Machine-learning estimates, not calculations

Calculations on one H atom in an interstitial position and a single Li atom replacing Al on neighbouring sites in α-Al2O3 with ML-HSE06 (remark: shallow levels aren't counted) yield a -1/-3 ionization level above the VBM of 6.66 eV.
Calculations on substitutional Cl on the C site directly beside a single Sn atom replacing Si in 4H-SiC (P63mc) with surrogate HSE06 (remark: shallow levels aren't counted) yield a ε(0/-1) above the valence band maximum of 2.8 eV.
With estimated hybrid DFT (HSE06), we obtain for Al-site Li neighboring interstitial vanadium in AlN (remark: shallow levels aren't counted) a double donor level (+/2+) above Ev of 1.26 eV.
With surrogate HSE06, we obtain for the nearest-neighbour pair of Ga on the Ti sublattice and the N_O substitutional defect in rutile TiO2 (P42/mnm) (remark: shallow levels aren't counted) a +3/-2 ionization level above the VBM of 1.7 eV.
Calculations on the Be_i-Cu_i complex in diamond cubic Si (Fd-3m) with estimated HSE06 (remark: shallow levels aren't counted) yield a ε(+1/0) referenced to the valence band edge of 0.99 eV.
Calculations on a single O interstitial and Fe at a site normally held by Hf side by side in monoclinic HfO2 with ML-estimated HSE06 (remark: shallow levels aren't counted) yield a location of ε(0/-1) above the valence band edge of 1.45 eV.
With surrogate HSE06, we obtain for S on O's site next to Sr on Sc's site in cubic Sc2O3 (Ia-3) (remark: shallow levels aren't counted) a ε(+3/+1) above the valence band maximum of 1.65 eV.
Calculations on indium at a titanium site beside arsenic substituting for oxygen in tetragonal SrTiO3 with ML-predicted HSE06 (remark: shallow levels aren't counted) yield a +2/0 level relative to the VBM of 1.75 eV.
With ML-predicted HSE06, we obtain for one Cu atom in an interstitial position with a single Cu interstitial as its nearest neighbour in wurtzite GaN (remark: shallow levels aren't counted) a transition level for +2/0 relative to the VBM of 2.46 eV.
With ML-predicted DFT-HSE06, we obtain for antisite N on the O sublattice next to interstitial vanadium in Si$_2$N$_2$O (Cmc2$_1$, No. 36) (remark: shallow levels aren't counted) an ε(2+/+) − E$_v$ of 1.72 eV.
Calculations on an Ag atom occupying a Zn site next to a Sb atom occupying a Zn site in zinc-blende ZnSe with estimated HSE06 (remark: shallow levels aren't counted) yield a transition level for 0/-1 relative to the VBM of 2.26 eV.
Calculations on a complex of cadmium in place of one indium atom and nitrogen replacing an oxygen atom in bixbyite In2O3 (Ia-3) with ML-predicted HSE06 (remark: shallow levels aren't counted) yield a E(+2/+1) − E_VBM of 1.86 eV.